Neural-network predictions for known or invented materials.

formula, method, remark, electron barrier [eV]
P63/mmc Zn(0001) on R-3c Al2O3(0001), ML-r2SCAN+rVV10 with HSE06 band edges, this method failed a lab check, 4.49
P63/mmc Zr(0001) on R-3m Bi2Se3(0001), ML-r2SCAN+rVV10 with HSE06 band edges, this method failed a lab check, -0.55
C2/m Ni3Sn4(20-1) on Pnna BiNbO4(010), ML-r2SCAN+rVV10 with HSE06 band edges, this method failed a lab check, 1.48
Pm-3m NdHg(110) on P31c Si3N4(10-10), ML-r2SCAN+rVV10 with HSE06 band edges, this method failed a lab check; 4f levels left out, 3.66
PdCu3 (100) (Pm-3m)/sodium fluoride (100) (Fm-3m), ML-r2SCAN+rVV10 with HSE06 band edges, this method failed a lab check, 3.85
"trititanium aluminide (0001) (P63/mmc)/tin dioxide (100) (P42/mnm), fit 2", ML-r2SCAN+rVV10 with HSE06 band edges, this method failed a lab check, -0.59
FeCo (110) (Pm-3m)/zirconia (110) (Pca21), ML-r2SCAN+rVV10 with HSE06 band edges, this method failed a lab check, 1.79
"C2/m Nb6C5(11-1) on P42/mnm TiO2(110), fit 2", ML-r2SCAN+rVV10 with HSE06 band edges, this method failed a lab check, 0.38
P63/mmc C(0001) on Fm-3m CdO(100), ML-r2SCAN+rVV10 with HSE06 band edges, this method failed a lab check, -0.13
I-4 Ni3P(110) on Cccm SrGa2Te4(010), ML-r2SCAN+rVV10 with HSE06 band edges, this method failed a lab check, 0.08
LiGa (110) (Fd-3m)/zinc selenide (110) (F-43m), ML-r2SCAN+rVV10 with HSE06 band edges, this method failed a lab check, 0.56
Fm-3m NiSi2(111) on Pnma BaBr2(001), ML-r2SCAN+rVV10 with HSE06 band edges, this method failed a lab check, 2.39
Fm-3m NbN(100) on Pnna GeAsSe(001), ML-r2SCAN+rVV10 with HSE06 band edges, this method failed a lab check, 0.75
Fm-3m Co(111) on R-3c LaAlO3(0001), ML-r2SCAN+rVV10 with HSE06 band edges, this method failed a lab check, 1.36
Ti5Se4 (110) (I4/m)/barium titanate (010) (Amm2), ML-r2SCAN+rVV10 with HSE06 band edges, this method failed a lab check, 0.15
P63/mmc Ti2GaN(0001) on R-3m NaInSe2(10-14), ML-r2SCAN+rVV10 with HSE06 band edges, this method failed a lab check, -0.16